K2MgHgBr6 (P-3m1) by ML-r2SCAN+U+rVV10 -> electron m* (∥ c) 0.73 m_0
Ni3Li2F8 (C2/m, No. 12) by ML-r2SCAN -> electron m* (∥ c) 10.3 m_0
SnAlCaH (P3m1, No. 156) by ML-r2SCAN -> electron m* (∥ c) 0.76 m_0
AuPrSrS3 (Cmcm, No. 63) by ML-r2SCAN -> electron m* (∥ c) 0.74 m_0
VHf2Y4Ca2BaSe16 (C2/c, No. 15) by ML-r2SCAN -> electron m* (∥ c) 3.1 m_0
Cs3Li6P3Se8S4 (I222) by ML-r2SCAN+rVV10 -> electron m* (∥ c) 1.00 m_0
BiGaSe3 (Pnma) by ML-r2SCAN+rVV10 -> electron m* (∥ c) 0.77 m_0
Sr5Al2P6 (Pnma) by ML-r2SCAN+rVV10 -> electron m* (∥ c) 0.56 m_0
PrBO3 (Cmcm) by ML-r2SCAN -> electron m* (∥ c) 1.29 m_0
Re2MnO6 (Pbcn, No. 60) by ML-r2SCAN+U -> electron m* (∥ c) 1.76 m_0
VAlBaO4 (P41, No. 76) by ML-r2SCAN+U -> electron m* (∥ c) 8.0 m_0
GeSi2O2 (C2) by ML-r2SCAN -> electron m* (∥ c) 0.58 m_0